Surrogate-model predictions

formula; method; remark; interfacial work of separation [J m-2]
Ba₂PCl(101̄4)/MgSb₂O₆(001) junction; ML-estimated r2SCAN+rVV10; -; 2.1
CuAu₃(111)/GaS(0001) junction; ML-estimated r2SCAN+rVV10; this method failed a lab check: work of separation; 0.4
Tb(101̄0)/BaSrTi₂O₆(110) [perovskite (100)] junction; ML-estimated r2SCAN+rVV10; this method failed a lab check: work of separation; 2.6
Y₂BiO₂(101)/FePt(101) junction; ML-estimated r2SCAN+rVV10; -; 1.5
Fm-3m Pd(111) on Fm-3m LiBr(110); ML-estimated r2SCAN+rVV10; this method failed a lab check: work of separation; 0.7
Fm-3m Ir(100) on Fm-3m ScS(100); ML-estimated r2SCAN+rVV10; -; 3.2
P4/nmm HfSiS(001) on Fm-3m CaO(100); ML-estimated r2SCAN+rVV10; this method failed a lab check: work of separation; 0.6
PbSe(110)/MgSe₂(100) junction; ML-estimated r2SCAN+rVV10; -; 0.4
InTaO₄(010) covered by CoAl(110); ML-estimated r2SCAN+rVV10; this method failed a lab check: a work of adhesion's change between two substrates; 1.8
Ta₂Si(112)/Cr(110) junction; ML-estimated r2SCAN+rVV10; -; 3.9
HfB₂(112̄0)/YZn(100) junction; ML-estimated r2SCAN+rVV10; -; 3.7
Xe(100)/AlInAs₂(112) [zincblende (110)] junction; ML-estimated r2SCAN+rVV10; -; 0.2
Ir(111) on Li3PO4(010) (lithiophosphate structure); ML-estimated r2SCAN+rVV10; this method failed a lab check: a work of adhesion's change between two substrates; 0.8
Pa-3 PdAs2(100) on Pnma SrRuO3(010); ML-estimated r2SCAN+rVV10; -; 1.3
Pbcn Mo2C(111) on P-3m1 Ag2F(01-11); ML-estimated r2SCAN+rVV10; -; 2.7
Tc(0001)/V₃S(101) junction; ML-estimated r2SCAN+rVV10; -; 4.4
Ni(111)/Cu₂CdGeTe₄(001) junction; ML-estimated r2SCAN+rVV10; this method failed a lab check: work of separation; 1.9
Fm-3m Ag(100) on I4/mmm Ca4As2O(101); ML-estimated r2SCAN+rVV10; this method failed a lab check: work of separation; 1.2
I4/mcm CoSn2(100) on P-3m1 PtSe2(0001); ML-estimated r2SCAN+rVV10; -; 0.6
MgH₂(100)/ZnSb₂O₆(100) junction; ML-estimated r2SCAN+rVV10; -; 2.6
P63/mmc NiSb(10-10) on Fd-3m ZrW2(110); ML-estimated r2SCAN+rVV10; -; 3.1
Mg₃Sb₂(011̄1)/BaGeO₃(001) junction; ML-estimated r2SCAN+rVV10; -; 0.4
Co₂MnSi(110)/Ni₂In₃(011̄1) junction; ML-estimated r2SCAN+rVV10; -; 2.5
TaC(100)/La₂SiO₅(010) junction; ML-estimated r2SCAN+rVV10; this method failed a lab check: work of separation; 1.1
TaP(101)/Ag₃Sn(100) junction; ML-estimated r2SCAN+rVV10; -; 2.1
I41/amd TiO2(112) on Cmcm InPO4(011); ML-estimated r2SCAN+rVV10; -; 1.2
monoclinic Ga₂O₃(100)/cubic CdS(110) junction; ML-estimated r2SCAN+rVV10; -; 0.5
P63/mcm Nb5N6(10-10) on Fd-3m ZnAl2S4(100); ML-estimated r2SCAN+rVV10; this method failed a lab check: work of separation; 1.9
P21/m Pt6Si5(001) on Im-3m W(110); ML-estimated r2SCAN+rVV10; -; 4.6
CoAl(100)/YCu₅(101̄0) junction; ML-estimated r2SCAN+rVV10; -; 4.1
Hf₃AlN(021)/CaCN₂(011̄2) junction; ML-estimated r2SCAN+rVV10; this method failed a lab check: work of separation; 1
ZrTe(112̄0)/Rh(100) junction; ML-estimated r2SCAN+rVV10; -; 3.5